Properties predicted by machine learning for possibly hypothetical materials (not first-principles results).

Crystal  Space group  Theory  High-frequency relative permittivity
Li2Ti2AlInNi2  F-43m  ML-r2SCAN meta-GGA  25
Ca4Ta2O9  P-3c1  ML-HSE06 hybrid DFT  3.4
SrMoO4  Pnma  ML-r²SCAN+U  3.3
Zn3ScGaO6  R3m  ML-HSE06 hybrid DFT  3.7